| Formula | Symmetry | Case | Theory | Result |
|---|---|---|---|---|
| PtSnO4 | No. 109 | - | ML-DFT-r2SCAN | r2SCAN-BTE orientationally averaged lattice thermal conductivity at 300 K in the isotopically pure limit 24 W/m-K |
| stibiotantalite (TaSbO4) | - | at T = 300 K | ML-DFT-r2SCAN | lattice thermal conductivity κ_pure of isotopically pure material 2.3 W/m-K |
| Zn2Sb6As3P7 | No. 8 | temperature: 300 | ML-DFT-r2SCAN | r2SCAN-BTE orientationally averaged lattice thermal conductivity at 300 K in the isotopically pure limit 8 W/m-K |
| CaMgZnP2 | No. 156 | at T = 300 K | ML-r²SCAN+rVV10 | lattice thermal conductivity κ_pure of isotopically pure material 6 W/m-K |
| Rb7Te6As2P15 | No. 23 | - | ML-r²SCAN+rVV10 | r2SCAN-BTE orientationally averaged lattice thermal conductivity at 300 K in the isotopically pure limit 0.32 W/m-K |
| Sr9La2Cd3Si5O25 | No. 18 | at T = 300 K | ML-DFT-r2SCAN | lattice thermal conductivity κ_pure of isotopically pure material 1.2 W/m-K |
| BaCuP2O7 | No. 2 | at T = 300 K | ML-r²SCAN+U | lattice thermal conductivity κ_pure of isotopically pure material 2.1 W/m-K |
| Y2TeS2 | Immm | at 300 K | ML-r²SCAN+rVV10 | lattice thermal conductivity κ_pure of isotopically pure material 5 W/m-K |
| Cs3Al2Po2P5O21 | No. 140 | at T = 300 K | ML-DFT-r2SCAN | lattice thermal conductivity κ_pure of isotopically pure material 1.3 W/m-K |
| Fe2Hf2O7 | No. 15 | at T = 300 K | ML-DFT-r2SCAN | lattice thermal conductivity κ_pure of isotopically pure material 4 W/m-K |
| LaTePdSeO5 | No. 15 | - | ML-DFT-r2SCAN | r2SCAN-BTE orientationally averaged lattice thermal conductivity at 300 K in the isotopically pure limit 2.9 W/m-K |
| C26H36N4O6 | No. 2 | at T = 300 K | ML-DFT-r2SCAN | lattice thermal conductivity κ_pure of isotopically pure material 1.5 W/m-K |
| Y8Zr7TiN8O16 | No. 164 | at T = 300 K | ML-DFT-r2SCAN | lattice thermal conductivity κ_pure of isotopically pure material 6 W/m-K |
| Tl3Y2ScS6 | No. 12 | at T = 300 K | ML-r²SCAN+rVV10 | lattice thermal conductivity κ_pure of isotopically pure material 1.3 W/m-K |
| Al2CdHgSb2Te8 | No. 1 | at T = 300 K | ML-r²SCAN+rVV10 | lattice thermal conductivity κ_pure of isotopically pure material 0.6 W/m-K |
| Na2Zn3Ge3O4N4 | No. 17 | temperature: 300 | ML-DFT-r2SCAN | r2SCAN-BTE orientationally averaged lattice thermal conductivity at 300 K in the isotopically pure limit 10 W/m-K |
| Lu4Cu2O7 | No. 11 | at T = 300 K | ML-DFT-r2SCAN | lattice thermal conductivity κ_pure of isotopically pure material 5 W/m-K |
| Li3TlF6 | P21/c | at 300 K | ML-DFT-r2SCAN | lattice thermal conductivity κ_pure of isotopically pure material 1.2 W/m-K |
| Zn4Si3Sn3Hg2As12 | No. 121 | at T = 300 K | ML-DFT-r2SCAN | lattice thermal conductivity κ_pure of isotopically pure material 3 W/m-K |
| Mg2P2Se6 | No. 12 | at T = 300 K | ML-r²SCAN+rVV10 | lattice thermal conductivity κ_pure of isotopically pure material 5 W/m-K |
| Mg4HgBe4S9 | No. 156 | temperature: 300 | ML-DFT-r2SCAN | r2SCAN-BTE orientationally averaged lattice thermal conductivity at 300 K in the isotopically pure limit 8 W/m-K |
| NiHgSe2 | No. 31 | at T = 300 K | ML-r²SCAN+rVV10 | lattice thermal conductivity κ_pure of isotopically pure material 0.7 W/m-K |
| Ti8IrTaO20 | No. 82 | at T = 300 K | ML-r²SCAN+U | lattice thermal conductivity κ_pure of isotopically pure material 2.7 W/m-K |
| PtSnSe4 | R-3m | temperature: 300 | ML-r²SCAN+rVV10 | r2SCAN-BTE orientationally averaged lattice thermal conductivity at 300 K in the isotopically pure limit 19 W/m-K |